Surrogate-model predictions

[surrogate r2SCAN+rVV10] cubic VH2(111)/orthorhombic ZrTe5(010) stack: ideal work of separation = 0.51 J/m^2
[surrogate r2SCAN+rVV10] P4/nmm BaHfN2(001) on P-4m2 InGaP2(100) [zincblende (110)]: ideal work of separation = 0.61 J/m^2